Crystal  Space group  System  Theory  Remark  Result
amorphous Ga14Sb86  -  -  an ML model of a learned potential  -  density ρ 5.66 g/cm^3
Y5O7  C2/m, #12  (31-1) surface plane  ML-r2SCAN+rVV10  -  work function 2.05 eV
Sr2BP2F  Pnma, #62  (100) surface plane, from the bulk band edges  ML-HSE  -  IP 4.00 eV
FeAlCrO4  Imma  (013) surface, from the bulk band edges  ML-r2SCAN+U  -  IP 4.75 eV
Nb(110)/1L MoSSe (S side down) contact  -  -  ML-r2SCAN+rVV10 with HSE06 band edges  this method failed a lab check  n-type Schottky barrier 0.66 eV
KBr(100) [Fm-3m] on a SrZn2P2(10-11) [P-3m1] substrate  -  -  ML-r2SCAN+rVV10 with HSE06 band edges  -  VBO (KBr − SrZn2P2) -3.40 eV
amorphous As38Ga10Se52  -  -  ML-r2SCAN with HSE06's shift  a learned potential made the glass; this method failed a lab check  estimated optical band gap Eg from the Tauc plot 1.41 eV
Rh(001) on a C(110) (diamond structure) substrate  -  -  ML-r2SCAN+rVV10 with HSE06 band edges  -  n-type Schottky barrier 4.10 eV
GeGaCrO6  P4_2nm, #102  -  ML-r²SCAN  without LO-TO splitting  maximum zone-center phonon frequency (no LO-TO splitting) 793 cm⁻¹
WO3  P21/m  N on O's site  ML-r2SCAN+rVV10 with HSE06 band edges  further charges may be stable  charge-state transition level (+1/0) referenced to the VBM 1.06 eV
InSb0.375P0.625/CdSe interface (substrate: InP(001))  -  -  ML-HSE06 with spin–orbit coupling  this method failed a lab check  CBO (CdSe − InP0.625Sb0.375) -0.30 eV
ordered Ba0.75Ca0.25O  Cmmm, #65  at 300 K  ML-r2SCAN+rVV10  -  isotopically pure lattice thermal conductivity 1.95 W/m·K
Ba9Al7Ga7Pt3  P-6m2, #187  -  ML-r2SCAN+rVV10  -  shear modulus 23.5 GPa
ordered K0.5Li0.5ReO4  C2/m, #12  -  ML-r²SCAN  -  effective mass (holes) 6.2 m₀
NaCaF3  Pnma, #62  -  ML-r2SCAN+rVV10  -  bulk modulus K 59 GPa
CuScS2  C2/m, #12  (100) surface plane  ML-r²SCAN  -  surface energy σ 0.44 J m⁻²